Surrogate-model predictions

ML-predicted r2SCAN+rVV10 predicts that a tetragonal TiAl (110)/CuAu-I-type MnPt (101) stack has a work of separation of 3.62 J/m². ML-predicted r2SCAN+rVV10 gives a tetragonal MoO2 (100)/cubic AuZn (100) stack a work of separation of 1.46 J/m².